1. AsCs2Te3 (P2_1/c), V_Te, in the growth that favours it most: ML-r2SCAN+rVV10 with HSE06 band edges (remark: further charges may be stable) formation energy in the +1 charge state with the Fermi level at the valence band maximum 0.56 eV
2. RbAg3S2 (C2/m), N on S's site, in the growth that favours it most: ML-r2SCAN with HSE06 band edges (remark: further charges may be stable) formation energy in the +1 charge state with the Fermi level at the valence band maximum 4.20 eV